Predictions of a model fitted to DFT for possibly hypothetical materials (not calculations):

At the ML-r2SCAN meta-GGA level, Al7GaHf24P4 (No. 160) shows an interband ε2 (1.5 eV) of 26.7. According to ML-r2SCAN+rVV10, BaClV (No. 11) has an interband ε2 (1.5 eV) of 9.4.